## La₂Zr₂O₇(110) with a NdAlO₃(11-20) overlayer
ML-r2SCAN+rVV10 results
remark: this method failed a lab check
work of separation: 1.1 J/m²

## CaMg₂Sb₂(0001) with a TiB(210) overlayer
ML-r2SCAN+rVV10 results
remark: this method failed a lab check
work of separation: 1.6 J/m²

## MgO(100) with a Cu₂CdGeSe₄(001) overlayer
ML-r2SCAN+rVV10 results
remark: this method failed a lab check
work of separation: 0.5 J/m²

## hexagonal MoS₂(0001) with a Cs₂TeBr₆(100) overlayer
ML-r2SCAN+rVV10 results
remark: this method failed a lab check
work of separation: 0.2 J/m²

## F-43m ZnS(110) on P-3m1 SiTe2(10-10)
ML-r2SCAN+rVV10 results
remark: this method failed a lab check
work of separation: 0.3 J/m²

## Ba₂MgWO₆(100) with a hexagonal MoS₂(0001) overlayer
ML-r2SCAN+rVV10 results
remark: this method failed a lab check
work of separation: 0.5 J/m²

## Cu₂HgSiS₄(110) with a WTe₂(001) overlayer
ML-r2SCAN+rVV10 results
remark: this method failed a lab check
work of separation: 0.3 J/m²

## P(010) with a MgS(100) overlayer
ML-r2SCAN+rVV10 results
remark: this method failed a lab check
work of separation: 0.4 J/m²

## I41/amd Sn(101) on Fm-3m HfN(100)
ML-r2SCAN+rVV10 results
remark: this method failed a lab check
work of separation: 1.7 J/m²

## Sr₃V₂O₈(01-12) with a Ge(111) overlayer
ML-r2SCAN+rVV10 results
remark: this method failed a lab check
work of separation: 0.9 J/m²

## LaRh(010) with a NbIr₃(100) overlayer
ML-r2SCAN+rVV10 results
remark: this method failed a lab check
work of separation: 3.4 J/m²

## Pnma YAlO3(100) on R-3m CdCl2(0001)
ML-r2SCAN+rVV10 results
remark: this method failed a lab check
work of separation: 0.3 J/m²

## SiC₂N₄(110) with a ScNi₂(110) overlayer
ML-r2SCAN+rVV10 results
remark: this method failed a lab check
work of separation: 1.4 J/m²

## P63/mmc Ti2AlN(0001) on Fd-3m Bi2Ru2O7(110)
ML-r2SCAN+rVV10 results
remark: this method failed a lab check
work of separation: 5.9 J/m²

## Bi₂MoO₆(110) with a Ta₂N(10-10) overlayer, fit 2
ML-r2SCAN+rVV10 results
remark: this method failed a lab check
work of separation: 2.9 J/m²

## R-3m Bi2Se3(0001) on P42/mcm AgTaF6(001)
ML-r2SCAN+rVV10 results
remark: this method failed a lab check
work of separation: 0.3 J/m²